Machine-learning estimates, not calculations

compound; theory; remark; work of separation [J/m^2]
Ir(111) coating on TiC(110) (rock salt structure); ML-estimated r2SCAN+rVV10; this method has passed no lab check, and failed one on pairs that react; 5.09
Cu₃Au(111) coating on IrO₂(100) (rutile structure); ML-estimated r2SCAN+rVV10; this method has passed no lab check, and failed one on pairs that react; 2.28
Gd₂BiO₂(101) [I4/mmm]/MoO₂(101) [P4₂/mnm] junction; ML-estimated r2SCAN+rVV10; -; 2.38
Pm-3n Mo3Ge(111) on P6/mmm YGa2(11-20); ML-estimated r2SCAN+rVV10; -; 3.59
P-62m Pt2Ge(10-10) on P-6m2 MoP(10-10); ML-estimated r2SCAN+rVV10; -; 2.64
Co(0001) on Nb-ended NbB2(0001) (aluminium diboride structure); ML-estimated r2SCAN+rVV10; this method has passed no lab check, and failed one on pairs that react; 5.26
Na(110) [Im-3m]/SiC(110) [F-43m] junction; ML-estimated r2SCAN+rVV10; this method failed a lab check: work of separation; 1.11
DyH₂(110) [Fm-3m]/Hf₃Ge₂(110) [P4/mbm] junction; ML-estimated r2SCAN+rVV10; -; 2.52